- GeB2O5 (C2): ML-DFT (r2SCAN) B$_{0}$ 66 GPa
- Ni$_{3}$Fe$_{2}$Ta(PO$_{4}$)$_{6}$ (P$\bar{1}$): ML-r2SCAN+U B$_{0}$ 105 GPa